Estimates, from a fitted model

For each compound: ML-estimated bandgap [electronvolts]; ML-estimated enthalpy of formation from the elements [eV atom⁻¹]; ML-estimated volume per atom [Å^3]; ML-estimated thermal conductivity [W/(m K)]; ML-estimated elastic modulus [gigapascals]
SnSTe | 0.92, -0.34, 28.0, 1.6, 36.2
Sc0.1Ga0.9N | 3.46, -0.83, 11.80, 20, 241
BiSeCl | 1.52, -0.67, 27.4, 1.0, 32.3
KYbScSF5 | 3.15, -3.61, 16.03, 2.4, 81
CaGaBiO4 | 3.23, -2.20, 14.92, 1.8, 87
GdSc0.5Cr0.5TeO6 [#163] | 3.03, -2.59, 12.65, 3.0, 174
Ba6Gd14Cr4O33 | 3.04, -3.42, 14.43, 1.5, 168
LaFe2SbO6 | 1.77, -2.22, 12.12, 2.9, 158
CrSeBr | 1.33, -0.86, 23.5, 3.7, 41.1
BeAg2SnS4 | 2.29, -0.52, 20.9, 0.9, 60
Ca2Sn3As2S2 | 0.78, -0.94, 24.9, 1.4, 68
ZrO3 | 4.65, -2.89, 11.56, 6.9, 176
Y0.54VBi0.46O4 | 2.63, -2.59, 13.55, 2.4, 112
CoTeCl7 | 2.49, -0.75, 27.2, 1.1, 17.5
RbMnP2O7 | 2.40, -2.47, 13.80, 2.7, 72
GdAuW2O9 | 2.94, -2.21, 13.37, 2.5, 105